Estimated by a model fitted to DFT

According to estimated r2SCAN+rVV10, hexagonal AuSn (0001) on cubic LuRh2 (100) has a work of separation of 3.3 J/m2.
According to estimated r2SCAN+rVV10, P63/mmc ScTe(10-11) on R-3m MoB2(10-14) has a work of separation of 2.3 J/m2.
At the estimated r2SCAN+rVV10 level, hexagonal SrPd5 (10-10) on cubic LiTl (100) shows a work of separation of 2.8 J/m2.
According to estimated r2SCAN+rVV10, tetragonal NbGa3 (101) on hexagonal BaAg5 (11-21) has a work of separation of 2 J/m2.
According to estimated r2SCAN+rVV10, orthorhombic Zr3AlN (001) on cubic TiCoSb (110) (remark: this method failed a lab check: work of separation) has a work of separation of 3 J/m2.
At the estimated r2SCAN+rVV10 level, Cmcm VB(010) on P21/m HfS3(001) (remark: this method failed a lab check: work of separation) shows a work of separation of 2.5 J/m2.
At the estimated r2SCAN+rVV10 level, hexagonal Tm (0001) on hexagonal BeO (10-10) (remark: this method failed a lab check: work of separation) shows a work of separation of 1.4 J/m2.
According to estimated r2SCAN+rVV10, Fm-3m PtSn2(111) on Pm-3m MgPd(110) has a work of separation of 1.6 J/m2.
According to estimated r2SCAN+rVV10, P63/mmc PtSn(10-10) on Pbca PdSe2(001) (remark: this method failed a lab check: work of separation) has a work of separation of 0.7 J/m2.
According to estimated r2SCAN+rVV10, AgMg(110) on TaN-ended TaN(11−21) (ε-TaN structure) (remark: this method has passed no lab check, and failed one on pairs that react) has a work of separation of 2.2 J/m2.
According to estimated r2SCAN+rVV10, orthorhombic Sb2S3 (100) on tetragonal Cu2ZnGeS4 (001) has a work of separation of 0.3 J/m2.
At the estimated r2SCAN+rVV10 level, tetragonal Zr2Ni (211) on cubic Cs (110) shows a work of separation of 0.7 J/m2.
According to estimated r2SCAN+rVV10, trigonal SrSb2O6 (10-11) on orthorhombic FeAs2 (010) has a work of separation of 1 J/m2.
According to estimated r2SCAN+rVV10, cubic VIr3 (111) on orthorhombic YAlO3 (110) (remark: this method failed a lab check: work of separation) has a work of separation of 1.9 J/m2.
At the estimated r2SCAN+rVV10 level, the TiN (001)–RuB2 (110) (ruthenium diboride type) interface (remark: this method has passed no lab check, and failed one on pairs that react) shows a work of separation of 2 J/m2.
According to estimated r2SCAN+rVV10, Cmcm Zr3AlN(021) on Pm-3m TmAu(100) has a work of separation of 3.3 J/m2.
At the estimated r2SCAN+rVV10 level, hexagonal YCu5 (10-10) on cubic LaS (100) shows a work of separation of 1.6 J/m2.
According to estimated r2SCAN+rVV10, cubic AuZn (110) on tetragonal NbPd3 (101) has a work of separation of 3.5 J/m2.
At the estimated r2SCAN+rVV10 level, hexagonal CuS (0001) on hexagonal YGa2 (0001) shows a work of separation of 4.3 J/m2.
At the estimated r2SCAN+rVV10 level, hexagonal YCu5 (0001) on rhombohedral La4Ti3O12 (0001) (remark: this method failed a lab check: work of separation) shows a work of separation of 1.3 J/m2.
At the estimated r2SCAN+rVV10 level, cubic DyH2 (111) on trigonal MgI2 (0001) (remark: this method failed a lab check: work of separation) shows a work of separation of 0.2 J/m2.
At the estimated r2SCAN+rVV10 level, cubic K2O (111) on cubic KF (100) shows a work of separation of 0.3 J/m2.
At the estimated r2SCAN+rVV10 level, TiSi2 (001) (Fddd) on orthorhombic Sr2Si (010) (remark: this method failed a lab check: work of separation) shows a work of separation of 1.9 J/m2.
According to estimated r2SCAN+rVV10, trigonal Mg3Sb2 (10-11) on tetragonal Sr4As2O (110) has a work of separation of 1.1 J/m2.